A fitted model's guesses for known or invented materials (not first-principles results).

Within ML-RPBE, the (061) surface plane of ordered Ag2In0.5Ga0.5 (Cmcm) is found to have a H adsorption energy (RPBE) of 0.33 eV.
Within ML-r2SCAN+rVV10, Cu2MnSnTe4 (I-42m) is found to have a valence-band hole effective mass of 0.64 m0.